According to ML-r2SCAN with HSE06's shift, amorphous In59W24Zn17 oxide (remark: a learned potential made the glass; this method failed a lab check) has a predicted Tauc bandgap E_g of 3.39 eV.
According to ML-r2SCAN with HSE06's shift, melt-quenched amorphous GaInSb (atomic ratio Ga:In:Sb = 71:24:5) (remark: a learned potential made the glass; this method failed a lab check) has a predicted Tauc bandgap E_g of 0.81 eV.
At the ML-r2SCAN with HSE06's shift level, amorphous B38Ca31Fe31 oxide (remark: a learned potential made the glass; this method failed a lab check) shows a predicted Tauc bandgap E_g of 4.41 eV.
At the ML-r2SCAN with HSE06's shift level, glassy Si–Nb–Hf–O–N (21.4 at.% Si, 10.3 at.% Nb, 5.2 at.% Hf, 31.6 at.% O and 31.6 at.% N) (remark: a learned potential made the glass; this method failed a lab check) shows a predicted Tauc bandgap E_g of 3.30 eV.